Compound; Theory; Interfacial energy γ [J/m²]
TiNi on top of GaSb (001); ML-r2SCAN meta-GGA; 0.49
PdGe on top of CdTe (110); ML-r2SCAN meta-GGA; 0.78
WSi₂ on top of InGaAs₂ (110); ML-r2SCAN meta-GGA; 1.89
PtGe on Ge(111); ML-r2SCAN meta-GGA; 0.65
IrGa on top of ZnSe (001); ML-r2SCAN meta-GGA; 0.90
GdB₆ on top of GaP (110); ML-r2SCAN meta-GGA; 1.01
Nb₂Se₃ on top of O-terminated diamond (001); ML-r2SCAN meta-GGA; -2.09
Sc2Sb on InAs(110); ML-r2SCAN meta-GGA; -0.86
Ca₅Au₂ on top of InGaAs₂ (110); ML-r2SCAN meta-GGA; -1.35
PdGe on top of GaN (101̄0); ML-r2SCAN meta-GGA; 1.62
Sc5Sn3 on ZnO(10-10); ML-r2SCAN meta-GGA; -4.11
Mo₂C on top of ZnO (0001); ML-r2SCAN meta-GGA; 0.29
V₂AlC on top of GaP (110); ML-r2SCAN meta-GGA; 0.59
Nb3Os on InGaAs2(110); ML-r2SCAN meta-GGA; 0.78
ScP on AlGaAs2(001); ML-r2SCAN meta-GGA; 0.68
YAs on top of 6H-SiC (0001̄); ML-r2SCAN meta-GGA; 2.32
VRh on top of Si (001), with segregated Y; ML-r2SCAN meta-GGA; -0.59
MgIn on top of CdTe (001); ML-r2SCAN meta-GGA; -0.15
YC₂ on top of BAs (110); ML-r2SCAN meta-GGA; 0.05
V on top of O-terminated diamond (001); ML-r2SCAN meta-GGA; -5.25
RhSn₂ on top of GaN (0001); ML-r2SCAN meta-GGA; 1.56
Y on top of AlGaAs₂ (110); ML-r2SCAN meta-GGA; -2.97
MoPt₂Si₃ on top of 6H-SiC (0001); ML-r2SCAN meta-GGA; 1.37
ScRh3 on AlN(0001); ML-r2SCAN meta-GGA; 1.54